Machine-learning estimates, not calculations

Calculations on Ba at the C position complexed with Sc at the Si position in 4H-SiC (P63mc, no. 186) with ML-estimated HSE06 yield a binding energy (positive if they attract) (between neutral defects) of 2.25 eV. Calculations on B at the Hf position complexed with Y at the Hf position in ferroelectric orthorhombic HfO2 with surrogate HSE06 yield a binding energy (positive if they attract) (B_Hf(-2) + Y_Hf(-1) → B_Hf–Y_Hf(-3)) of -0.06 eV. With surrogate r²SCAN, we obtain for Au_i migration in monoclinic ZrO2 (singly positive) a migration barrier of 2.34 eV.